Ni₇AlAs₂ (I4/mmm) by ML-r2SCAN meta-GGA -> elastic modulus c66 84 GPa
GaSrCa₂Pd (P4/mmm) by ML-r2SCAN meta-GGA -> elastic modulus c66 16 GPa
Li₂Ga₂Ni₈Pt₃N₃ (Pmmn) by ML-r2SCAN meta-GGA -> elastic modulus c66 71 GPa
La₅Mg₄Te (Immm) by ML-r²SCAN+rVV10 -> elastic modulus c66 30 GPa
La₂ZnGe (P2₁/m) by ML-r2SCAN meta-GGA -> elastic modulus c66 34 GPa
BaAgCaF₇ (P2₁/c) by ML-r2SCAN meta-GGA -> elastic modulus c66 23 GPa
Th (I4/mmm) by ML-r2SCAN meta-GGA -> elastic modulus c66 34 GPa
Tb3Ni2Mo3 (Cmcm) by ML-r2SCAN meta-GGA -> elastic modulus c66 39 GPa
Ti₂Mn₆Al₄In₃Ni₄Pt₈ (C2/m) by ML-r2SCAN meta-GGA -> elastic modulus c66 73 GPa
BaPdBiAu (Cmcm) by ML-r²SCAN+rVV10 -> elastic modulus c66 18 GPa
Sr₃LaEuB₂O₈ (C2/c) by ML-r2SCAN meta-GGA -> elastic modulus c66 39 GPa
Hf₃Tl₅ (Cmcm) by ML-r2SCAN meta-GGA -> elastic modulus c66 32 GPa
La₂Ti₃Ni₃ (Immm) by ML-r2SCAN meta-GGA -> elastic modulus c66 36 GPa
Fe₂RhZn₃ (Cmmm) by ML-r2SCAN meta-GGA -> elastic modulus c66 67 GPa
H2Ge5O11 (C2/m) by ML-r2SCAN meta-GGA -> elastic modulus c66 52 GPa
Be₃Se₂S (Cmc2₁) by ML-r²SCAN+rVV10 -> elastic modulus c66 53 GPa
La₃NiGe₃ (C2/m) by ML-r2SCAN meta-GGA -> elastic modulus c66 39 GPa
Ca3YIn4 (P4/mmm) by ML-r2SCAN meta-GGA -> elastic modulus c66 40 GPa
MnGa₇Fe₂ (P4̄m2) by ML-r2SCAN meta-GGA -> elastic modulus c66 54 GPa
Ba₅Y₂ScPaGe₃O₁₈ (C2/m) by ML-r²SCAN+U -> elastic modulus c66 56 GPa
Ni₂Nb₅ (C2/c) by ML-r2SCAN meta-GGA -> elastic modulus c66 47 GPa
Mo3GeC (Cmcm) by ML-r2SCAN meta-GGA -> elastic modulus c66 152 GPa
Na6Ca3Zn6Ga8P16 (P-1) by ML-r2SCAN meta-GGA -> elastic modulus c66 35 GPa
Cs3Ga2AlTe6 (C2/c) by ML-r²SCAN+rVV10 -> elastic modulus c66 6 GPa
ZnNi₃Ga₄O₁₀ (P1) by ML-r²SCAN+U -> elastic modulus c66 85 GPa
Cu₃Ru₂Ge₃ (Cmcm) by ML-r2SCAN meta-GGA -> elastic modulus c66 66 GPa
TeGa₆Ag (P4/mmm) by ML-r2SCAN meta-GGA -> elastic modulus c66 15 GPa
CaAu2S4 (I41/a) by ML-r2SCAN meta-GGA -> elastic modulus c66 22 GPa
Gd₁₁Y₅O₂₄ (C2) by ML-r²SCAN and HSE06 -> elastic modulus c66 66 GPa
MgNiSe₂ (P4̄m2) by ML-r²SCAN+rVV10 and r²SCAN -> elastic modulus c66 12 GPa
Mg2TiAl4Si (P4/mmm) by ML-r2SCAN meta-GGA -> elastic modulus c66 55 GPa
MgB₃O(PO₄)₃ (P2₁/m) by ML-r²SCAN+U -> elastic modulus c66 57 GPa